A fitted model's guesses for materials that may not exist (not simulated directly).

ML-r2SCAN predicts that Ba3Sr7AsCl7F24 (space group C2) has a phonon free energy F_ph(1000 K) of -350 meV per atom.
ML-r2SCAN gives Gd3SbO3 (space group C2/m) a phonon free energy F_ph(1000 K) of -351 meV per atom.
ML-r2SCAN+rVV10 predicts that zirconium pentatelluride (space group Cmcm) has a phonon free energy F_ph(1000 K) of -514 meV per atom.
ML-r2SCAN predicts that Na7Zr14CdCN23 (space group P-1) has a phonon free energy F_ph(1000 K) of -217 meV per atom.
ML-r2SCAN gives La2MoWN6 (space group Cmcm) a phonon free energy F_ph(1000 K) of -236 meV per atom.
ML-r2SCAN+U predicts that Ni2RhTaO6 (space group R3) has a phonon free energy F_ph(1000 K) of -199 meV per atom.
ML-r2SCAN predicts that AgNbTeO6 (space group P-31c) has a phonon free energy F_ph(1000 K) of -246 meV per atom.
ML-r2SCAN predicts that Ag2MgSnTeS3 (space group Cm) has a phonon free energy F_ph(1000 K) of -445 meV per atom.
ML-r2SCAN+rVV10 gives Mn6MoO6(BO3)2 (space group Cmcm) a phonon free energy F_ph(1000 K) of -199 meV per atom.
ML-r2SCAN+U gives V2O7 (space group C2/c) a phonon free energy F_ph(1000 K) of -236 meV per atom.
ML-r2SCAN gives Sr2CuO2Cl (space group R-3m) a phonon free energy F_ph(1000 K) of -353 meV per atom.
ML-r2SCAN+rVV10 predicts that Sn3Bi6Sb2Se3S6 (space group C2) has a phonon free energy F_ph(1000 K) of -507 meV per atom.
ML-r2SCAN+rVV10 predicts that Rb2KPaTe4 (space group P2/m) has a phonon free energy F_ph(1000 K) of -566 meV per atom.
ML-r2SCAN+U gives Bi2FeO5 (space group P2_1) a phonon free energy F_ph(1000 K) of -285 meV per atom.
ML-r2SCAN+U gives Mn3Al4GeW4O24 (space group Cmce) a phonon free energy F_ph(1000 K) of -165 meV per atom.
ML-r2SCAN predicts that Y8Bi2CN14 (space group Pc) has a phonon free energy F_ph(1000 K) of -230 meV per atom.
ML-r2SCAN+rVV10 gives AgMgInSe3 (space group P2/c) a phonon free energy F_ph(1000 K) of -472 meV per atom.
ML-r2SCAN predicts that Mg2CdSe2S (space group Cmc2_1) has a phonon free energy F_ph(1000 K) of -391 meV per atom.
ML-r2SCAN gives ZrCa2Ni (space group Fm-3m) a phonon free energy F_ph(1000 K) of -448 meV per atom.
ML-r2SCAN+U gives BiNiLa3O7 (space group Aem2) a phonon free energy F_ph(1000 K) of -298 meV per atom.
ML-r2SCAN gives CuCUO5 (space group C2/c) a phonon free energy F_ph(1000 K) of -221 meV per atom.
ML-r2SCAN gives MgBi2Nb2O9 (space group Cmc2_1) a phonon free energy F_ph(1000 K) of -245 meV per atom.
ML-r2SCAN+rVV10 gives AgAuCdSiTe4 (space group P-1) a phonon free energy F_ph(1000 K) of -528 meV per atom.
ML-r2SCAN+U predicts that titanium(III) orthophosphate (space group Cm) has a phonon free energy F_ph(1000 K) of -136 meV per atom.